Estimates for ideal, clean interfaces

At the ML-r2SCAN+rVV10 level, a NbRh₃(100)/VIr₃(111) stack shows a work of separation of 5.43 J/m². At the ML-r2SCAN+rVV10 level, a CoPt(100)/PtGe₂(101) stack shows a work of separation of 3.02 J/m². At the ML-r2SCAN+rVV10 level, a CuAu₃(110)/NiAl(110) stack shows a work of separation of 3 J/m². According to ML-r2SCAN+rVV10, a ZrRu(110)/CsF(100) stack (remark: this method failed a lab check: work of separation) has a work of separation of 0.8 J/m².